Estimated by a model fitted to DFT

crystal, case, functional, remark, transition level above valence band (+1/-1) [eV]
zinc-blende Si0.5Ge0.5, "Be(i)-Sc(Ge) associate, ordered alloy structure", surrogate HSE, shallow levels aren't counted, 0.75